Output of a DFT surrogate:

We ran ML-r²SCAN+rVV10 on a-Zr0.57Ge0.17W0.16Si0.1O2.16 (remark: a learned potential made the glass) and found that its formation energy is -2.97 eV/atom.

When a-Si0.38Te0.14Se0.48 is calculated with ML-r²SCAN+rVV10 (remark: a learned potential made the glass), the formation energy is -0.27 eV/atom.

When amorphous Ni53B28P19 is calculated with ML-DFT-r2SCAN (remark: a learned potential made the glass), the formation energy is -0.18 eV/atom.

We ran ML-r²SCAN+rVV10 on a-W0.51La0.49O2.27 (remark: a learned potential made the glass) and found that its formation energy is -2.96 eV/atom.

When amorphous Si68P19B13 is calculated with ML-DFT-r2SCAN (remark: a learned potential made the glass), the formation energy is 0.14 eV/atom.

We ran ML-r²SCAN+rVV10 on a-Ti0.04Ge0.51N0.16H0.29 (mass density 1.886 g cm⁻³) (remark: a learned potential made the glass) and found that its formation energy is -0.08 eV/atom.

We ran ML-r²SCAN+rVV10 on a-Si0.56Al0.28Ti0.11Zn0.05O1.81 (remark: a learned potential made the glass) and found that its formation energy is -2.99 eV/atom.

When amorphous aluminum yttrium scandium oxynitride (Y/(Al+Y+Sc) = 0.14, Sc/(Al+Y+Sc) = 0.1, N/(N+O) = 0.5) is calculated with ML-r²SCAN+rVV10 (remark: a learned potential made the glass), the formation energy is -2.37 eV/atom.

When a-K0.21Sb0.46Se0.33 is calculated with ML-r²SCAN+rVV10 (remark: a learned potential made the glass), the formation energy is -0.37 eV/atom.

When amorphous Ge31As18Sn7Te44 is calculated with ML-r²SCAN+rVV10 (remark: a learned potential made the glass), the formation energy is 0.04 eV/atom.

When amorphous Sr41In31Al28 oxide is calculated with ML-r²SCAN+rVV10 (remark: a learned potential made the glass), the formation energy is -2.72 eV/atom.

We ran ML-r²SCAN+rVV10 on amorphous Ge62Si29Hf9 oxide (remark: a learned potential made the glass) and found that its formation energy is -2.24 eV/atom.

We ran ML-r²SCAN+rVV10 on a-Si0.69Mg0.24P0.07O1.8 (remark: a learned potential made the glass) and found that its formation energy is -2.92 eV/atom.

We ran ML-r²SCAN+rVV10 on amorphous As35Ge17Te48 (remark: a learned potential made the glass) and found that its formation energy is 0.09 eV/atom.

We ran ML-r²SCAN+rVV10 on a-Ga0.15As0.51Te0.34 (remark: a learned potential made the glass) and found that its formation energy is -0.04 eV/atom.

We ran ML-r²SCAN+rVV10 on amorphous Ga30As21Ge26Te23 (remark: a learned potential made the glass) and found that its formation energy is -0.08 eV/atom.